Rough figures, taken from calculations and perturbed at random

Compound & Symmetry & Case & Method & Remark & Result \\
\hline
zincblende zinc monosulfide & - & vacant S site paired with substitutional Cl on the S site & approximate HSE & the host may rearrange around Cl_S–v_S(-1) & binding energy for (Cl$_\text{S}$-Va$_\text{S}$)[−1] formed from Cl$_\text{S}$[+1] + Va$_\text{S}$[−2] (positive = bound) 0.69 eV \\
α-aluminum(III) oxide & R-3c, #167 & O interstitial paired with substitutional Si on the Al site & approximate HSE & - & binding energy for (Si$_\text{Al}$-O$_\text{i}$)[−1] formed from Si$_\text{Al}$[+1] + O$_\text{i}$[−2] (positive = bound) 0.69 eV \\
baddeleyite-type hafnium(IV) oxide & - & interstitial H paired with substitutional Ta on the Hf site & approximate HSE & - & binding energy for (Ta$_\text{Hf}$-H$_\text{i}$)[+2] formed from Ta$_\text{Hf}$[+1] + H$_\text{i}$[+1] (positive = bound) -0.42 eV \\
diamond cubic elemental silicon & - & vacancy paired with a substitutional Sn dopant & approximate HSE & - & double acceptor level (−1/−2) above E$_{v}$ 0.94 eV \\
monoclinic zirconium(IV) oxide & - & substitutional Ga on the Zr site & approximate HSE & the host may rearrange around Ga_Zr(+1) & donor level (+1/0) above E$_{v}$ 0.71 eV \\
monoclinic hafnium zirconate & Pc, #7 & interstitial H paired with substitutional C on the O site, ordered alloy phase & approximate HSE & the host may rearrange around C_O–H_i(+7); C_O–H_i(+7) may not be converged & transition level (+7/+5) below E$_{c}$ 3.18 eV \\
w-aluminium nitride & - & substitutional Y on the Al site paired with substitutional B on the Al site & approximate HSE & - & acceptor level (0/−1) above E$_{v}$ 5.51 eV \\
B4 zinc monoxide & - & substitutional Si on the Zn site paired with substitutional Cu on the Zn site & approximate HSE & - & double donor level (+2/+1) above E$_{v}$ 2.16 eV \\